Estimated by a model fitted to DFT

β-Ga2O3, Y substitutional on Ga complexed with vanadium in an interstitial position / ML-HSE06 (remark: shallow levels aren't counted) / E(2+/+) - E_VBM: 3.11 eV
h-BN (P63/mmc), first-neighbour pair formed by Ag at a site normally held by B and an empty B lattice site / surrogate HSE06 (remark: shallow levels aren't counted) / 0/-1 charge-state transition energy above the VBM: 1.74 eV
α-Al2O3, As_Al-Si_Al pair / ML-HSE06 (remark: shallow levels aren't counted) / transition level above valence band (-1/-3): 7.11 eV
bromellite (BeO), B on Be's site next to Si on Be's site / ML-estimated HSE06 (remark: shallow levels aren't counted) / ε(+3/+1) above the valence band maximum: 5.32 eV
InGaZnO4 (P2/m), nearest-neighbour configuration of interstitial O and Zn at a site normally held by Ga, an ordered alloy / ML-estimated HSE06 (remark: shallow levels aren't counted) / +1/0 level, VBM-referenced: 0.35 eV
alpha-GaN, Sc on Ga's site next to interstitial Ni / surrogate HSE06 (remark: shallow levels aren't counted) / transition level for +2/+1 relative to the VBM: 0.84 eV
diamond (C), Be on C's site next to Na on C's site / ML-HSE06 (remark: shallow levels aren't counted) / transition level for +1/0 relative to the VBM: 1.45 eV
4H-SiC (P63mc), F on C's site next to Sr on C's site / estimated HSE06 (remark: shallow levels aren't counted) / energy of the 0/-1 transition above the valence band top: 2.13 eV